{"formula": "interface of In0.3125Ga0.6875As0.5625Sb0.4375 with In0.4375Al0.5625As0.5P0.5, coherently strained to (001)-oriented GaAs", "xc": "ML-HSE06 + spin-orbit coupling", "remark": "this method failed a lab check", "conduction band discontinuity ΔE_c (positive if higher in the second layer) [eV]": 0.26}
{"formula": "AlRhIrZn", "sg": "F-43m", "xc": "ML-PBEsol + spin-orbit coupling", "electron-phonon resistivity at 300 K [micro-ohm cm]": 3.43}
{"formula": "YAs on GaN(000-1)", "xc": "ML-r²SCAN with HSE06 band edges", "remark": "this method failed a lab check", "Schottky barrier Φ_n [eV]": 0.73}
{"formula": "amorphous Ga7Ge5Se88", "xc": "ML-r²SCAN+rVV10", "remark": "a learned potential made the glass", "Young's modulus E [GPa]": 14.0}